Estimated by a model fitted to DFT

Fm-3m RbI(100) on F-43m BN(100) / surrogate r2SCAN+rVV10 / W_sep: 0.3 J/m2
Zr (0001) on a rock salt-structured NaF (001) substrate / surrogate r2SCAN+rVV10 (remark: this method failed a lab check: a work of adhesion's change between two substrates) / W_sep: 0.6 J/m2
Ce (001) on a Ga₂O₃ (112̄0) (corundum type) substrate / surrogate r2SCAN+rVV10 (remark: this method failed a lab check: a work of adhesion's change between two substrates) / W_sep: 3 J/m2
rhombohedral BaTiO₃ (112̄0) with a Nb₂B₃ (010) overlayer / surrogate r2SCAN+rVV10 (remark: this method failed a lab check: work of separation) / W_sep: 2 J/m2
NbAu₂ (101̄0) with a LaSb (100) overlayer / surrogate r2SCAN+rVV10 / W_sep: 2.6 J/m2
Pm-3m MgPd(100) on C2/m CoGe(110) / surrogate r2SCAN+rVV10 / W_sep: 2.9 J/m2
Cs₂Se₃ (010) with a Sr₂Nb₅O₉ (001) overlayer / surrogate r2SCAN+rVV10 (remark: this method failed a lab check: work of separation) / W_sep: 0.8 J/m2
Fd-3m LuRh2(111) on F-43m HfPdSn(100) / surrogate r2SCAN+rVV10 (remark: this method failed a lab check: work of separation) / W_sep: 3.6 J/m2
Ti (0001) with a Be (101̄0) overlayer / surrogate r2SCAN+rVV10 / W_sep: 4.2 J/m2
Au (111) on a tugarinovite-structured MoO₂ (1̄01) substrate / surrogate r2SCAN+rVV10 (remark: this method has passed no lab check, and failed one on pairs that react) / W_sep: 0.6 J/m2
YSi (001) with a Ta (110) overlayer / surrogate r2SCAN+rVV10 / W_sep: 3 J/m2
CdTe (100) with a Ni (100) overlayer / surrogate r2SCAN+rVV10 (remark: this method failed a lab check: work of separation) / W_sep: 2 J/m2